Neural-network predictions:

When C14H13NO (Pc) is calculated with ML-r2SCAN, the Eg (r2SCAN, no SOC) is 3.0 eV.

We ran ML-r2SCAN on Y3Sc7Nb6P6 (P3m1) and found that its SOC-corrected formation energy is -1.0 eV/atom.